Machine-learning estimates, not calculations

surrogate r²SCAN+rVV10 predicts that Ca (001) in contact with RuB$_{2}$ (210) (remark: this method has passed no lab check, and failed one on pairs that react) has a work of separation of 2.48 J/m². surrogate r²SCAN+rVV10 gives SnF$_{3}$ (100) covered by IrGe$_{4}$ (10-11) (remark: this method failed a lab check: work of separation) a work of separation of 0.41 J/m². surrogate r²SCAN+rVV10 gives Pm-3m VRh3(110) on Fdd2 Y3Ge5(011) a work of separation of 4.16 J/m². surrogate r²SCAN+rVV10 predicts that MgAl$_{2}$O$_{4}$ (100) covered by Pb (100) (remark: this method failed a lab check: work of separation) has a work of separation of 0.83 J/m². surrogate r²SCAN+rVV10 gives Cu$_{3}$Au (111) in contact with N-terminated Ti$_{3}$AlN (001) (remark: this method has passed no lab check, and failed one on pairs that react) a work of separation of 2.68 J/m². surrogate r²SCAN+rVV10 gives P-3m1 NiTe2(0001) on R-3m GeSb2Te4(0001) (remark: this method failed a lab check: work of separation) a work of separation of 0.3 J/m². surrogate r²SCAN+rVV10 gives NaMgF$_{3}$ (101) covered by Ir (100) (remark: this method failed a lab check: work of separation) a work of separation of 0.72 J/m². surrogate r²SCAN+rVV10 predicts that Cd (0001) in contact with Ta$_{2}$Si (101) (remark: this method has passed no lab check, and failed one on pairs that react) has a work of separation of 2.06 J/m². surrogate r²SCAN+rVV10 predicts that the orthorhombic Fe3Al2Si4(010)/cubic Cs2PtCl6(110) interface (remark: this method failed a lab check: work of separation) has a work of separation of 1.54 J/m². surrogate r²SCAN+rVV10 gives ε-GaSe (0001) covered by Tm (0001) (remark: this method failed a lab check: work of separation) a work of separation of 1.53 J/m². surrogate r²SCAN+rVV10 predicts that cubic GeTe (100) covered by LaCuO$_{3}$ (11-20) (remark: this method failed a lab check: work of separation) has a work of separation of 1.73 J/m². surrogate r²SCAN+rVV10 predicts that AlInN$_{2}$ (010) [wurtzite (10-10)] covered by BaSrTi$_{2}$O$_{6}$ (110) [perovskite (100)] has a work of separation of 1.42 J/m². surrogate r²SCAN+rVV10 predicts that Pnnm PtGe2(110) on F-43m ZnTe(111)B (remark: this method failed a lab check: work of separation) has a work of separation of 0.72 J/m². surrogate r²SCAN+rVV10 predicts that P-421c Pd4S(001) on Pnma GeS(001) (remark: this method failed a lab check: work of separation) has a work of separation of 1.88 J/m². surrogate r²SCAN+rVV10 gives P63/mmc Hf(10-11) on P4/mbm Hf3Si2(110) a work of separation of 4.63 J/m². surrogate r²SCAN+rVV10 gives Na$_{3}$As (0001) covered by Ti$_{2}$InN (0001) (remark: this method failed a lab check: work of separation) a work of separation of 1.21 J/m². surrogate r²SCAN+rVV10 gives Cu$_{3}$Al (001) covered by IrSi (101) a work of separation of 3.18 J/m². surrogate r²SCAN+rVV10 gives Tl (0001) covered by Nb$_{6}$C$_{5}$ (11-1) a work of separation of 1.87 J/m². surrogate r²SCAN+rVV10 gives P6/mmm ScB2(0001) on P4/mmm TiAl(001) a work of separation of 7.63 J/m². surrogate r²SCAN+rVV10 predicts that TaNi$_{2}$ (112) covered by Mo$_{2}$N (101) has a work of separation of 5.71 J/m². surrogate r²SCAN+rVV10 predicts that GaGeTe (0001) covered by BeS (111)A has a work of separation of 0.3 J/m². surrogate r²SCAN+rVV10 gives TiRu (100) covered by Ni$_{3}$P (110) a work of separation of 4.55 J/m². surrogate r²SCAN+rVV10 gives Ta$_{2}$Se$_{3}$ (10-1) covered by Ca (111) a work of separation of 1.43 J/m². surrogate r²SCAN+rVV10 predicts that Hf$_{5}$Si$_{3}$ (0001) covered by Pd (110) has a work of separation of 5.8 J/m². surrogate r²SCAN+rVV10 predicts that InI (001) covered by AlN (10-10) has a work of separation of 0.85 J/m². surrogate r²SCAN+rVV10 predicts that ScRh$_{3}$ (111) covered by ZrAl$_{3}$ (001) has a work of separation of 4.3 J/m². surrogate r²SCAN+rVV10 gives I41/amd YSi2(103) on P4/nmm Ta2Se(001) a work of separation of 0.47 J/m². surrogate r²SCAN+rVV10 gives Fm-3m Yb(111) on I4/mcm W5Si3(110) a work of separation of 2.68 J/m². surrogate r²SCAN+rVV10 gives Th (111) covered by TiN (100) a work of separation of 2.16 J/m². surrogate r²SCAN+rVV10 gives AgGaSe$_{2}$ (101) covered by PdAs$_{2}$ (100) (remark: this method failed a lab check: work of separation) a work of separation of 0.85 J/m². surrogate r²SCAN+rVV10 predicts that Ta$_{2}$Se$_{3}$ (10-1) covered by TaO$_{2}$ (110) has a work of separation of 0.44 J/m². surrogate r²SCAN+rVV10 gives Co$_{2}$AlSi$_{2}$ (11-20) covered by CoSi (100) a work of separation of 3.27 J/m².